Predictions of a model fitted to DFT for real and hypothetical materials (not calculations)

Within ML-r²SCAN, tetragonal PtPd6Mg3La2 (space group I4/mmm) is found to have a reflectance at the local minimum of the reflection spectrum of 46.3 %.
Within ML-r²SCAN, tetragonal CaPt2Ag2 (space group P4/mbm) is found to have a reflectance at the local minimum of the reflection spectrum of 46.1 %.
monoclinic Ba2Y4GaSi2Ir5 (space group C2/m) was studied in ML-r²SCAN, where its reflectance at the local minimum of the reflection spectrum equals 42.8 %.
hexagonal Ru6YP4 (space group P-6m2) was studied in ML-r²SCAN, where its reflectance at the local minimum of the reflection spectrum equals 48.2 %.